# Approximate values from a learned model (not simulated directly)

## MgCuLaS3 (space group #11), La-on-S antisite (LaS)
ML-DD-RSH-CAM results
remark: further charges may be stable
(-/0) thermodynamic transition level above the valence band edge: 1.91 eV